ML estimates for known or invented materials (not first-principles results):

crystal  space group  system  functional  remark  result
trigonal CsLuMo<sub>2</sub>O<sub>8</sub>  P-3m1, #164  -  ML-DFT (r2SCAN)  -  hole effective mass m<sub>h</sub>* 4.8 m_e
a-La<sub>2</sub>O<sub>3</sub>–TiO<sub>2</sub>–HfO<sub>2</sub> (35.1 mol% La<sub>2</sub>O<sub>3</sub>, 55.4 mol% TiO<sub>2</sub>, 9.5 mol% HfO<sub>2</sub>)  -  -  ML-r2SCAN with HSE06's shift  a learned potential made the glass; this method failed a lab check  predicted Tauc optical gap 4.60 eV
TiNbSe  Pnma  (210) surface  an ML model of the study of adsorption in HSE06+D4 (starting from r2SCAN's structures)  -  ΔE_O* (HSE06+D4) -2.53 eV
monoclinic Ba<sub>4</sub>Fe<sub>2</sub>PtO<sub>10</sub>  C2, #5  antisite Pt on the Ba sublattice  ML-r2SCAN with HSE06 band edges  further charges may be stable  charge-state transition level (+1/0) referenced to the VBM 0.68 eV
P4/mmm CuAu(101) on P213 FeSi(100)  -  -  ML-r2SCAN+rVV10  this method failed a lab check  W<sub>sep</sub> 2.95 J m⁻²
Zn3Cu8Sn2Ge3  P21/m  -  ML-DFT (r2SCAN)  -  modulus of rigidity (G) 36.9 GPa
triclinic Ti<sub>2</sub>O<sub>3</sub>(TeO<sub>3</sub>)  P1, #1  -  ML-r2SCAN+rVV10  -  predicted energy gap 2.52 eV
trigonal SrCd<sub>2</sub>As<sub>2</sub>  P-3m1, #164  -  ML-r2SCAN+rVV10  -  modulus of rigidity (G) 33.1 GPa
P4/mmm TiAl(110) on F-43m ZnTe(110)  -  -  ML-r2SCAN+rVV10 with HSE06 band edges  this method failed a lab check  n-type Schottky barrier 0.93 eV
tetragonal Ti<sub>5</sub>FeTc<sub>2</sub>SnPt<sub>4</sub>  I-4m2, #119  -  ML-DFT (r2SCAN)  -  B<sub>0</sub> 203 GPa
MnMo(BO3)2  R-3  -  ML-r2SCAN+U  without LO-TO splitting  ω<sub>max</sub>(Γ) 1261 cm-1
amorphous Al72Si28 oxynitride with 31% N  -  -  ML-DFT (r2SCAN)  a learned potential made the glass  energy of formation (E<sub>form</sub>) -2.42 eV/atom
monoclinic La<sub>8</sub>Ag<sub>2</sub>CN  C2/c, #15  -  ML-DFT (r2SCAN)  -  modulus of rigidity (G) 17.1 GPa
orthorhombic BaCuP  Pnma, #62  -  ML-DFT (r2SCAN)  -  modulus of rigidity (G) 28.0 GPa
triclinic Ba<sub>8</sub>Ca<sub>7</sub>Mg<sub>9</sub>As<sub>2</sub>P<sub>14</sub>  P-1, #2  -  ML-r2SCAN and r2SCAN+rVV10  -  ε<sub>inf</sub> 7.43
amorphous Al63Zr23La11Si3 oxynitride with 46% N  -  -  ML-DFT (r2SCAN)  a learned potential made the glass  static dielectric constant 15.8
amorphous Al51La30Ta19 oxide  -  -  ML-DFT (r2SCAN)  a learned potential made the glass  predicted bandgap energy with band tails included 4.16 eV
tetragonal BiAu<sub>2</sub>In  P4/mmm, #123  -  ML-DFT (r2SCAN)  -  Drude plasma frequency 8.03 eV
In0.25Al0.75As/InAs0.125P0.875 on InAs0.625P0.375(110)  -  -  ML-HSE06 + SOC  this method failed a lab check  VBO (In<sub>0.25</sub>Al<sub>0.75</sub>As relative to InAs<sub>0.125</sub>P<sub>0.875</sub>) 0.11 eV
amorphous Sc51Si32Ti17 oxynitride with 15% N  -  -  ML-DFT (r2SCAN)  a learned potential made the glass  energy of formation (E<sub>form</sub>) -3.00 eV/atom
hexagonal dipotassium peroxide  P-62m, #189  -  ML-hybrid DFT (HSE06)  -  ε<sub>inf</sub> 2.30
orthorhombic Na<sub>2</sub>MgScF<sub>7</sub>  Imma, #74  -  ML-DFT (r2SCAN)  -  modulus of rigidity (G) 36.2 GPa
cubic Cs<sub>2</sub>AgFeF<sub>6</sub>  Fm-3m, #225  T = 300 K  ML-r2SCAN+U  -  phonon thermal conductivity of the isotopically pure crystal 1.09 W m⁻¹ K⁻¹
gallium phosphide/gallium arsenide heterojunction, pseudomorphic on GaAs(110)  -  -  ML-HSE06 + SOC  this method failed a lab check  CBO (GaAs relative to GaP) -0.11 eV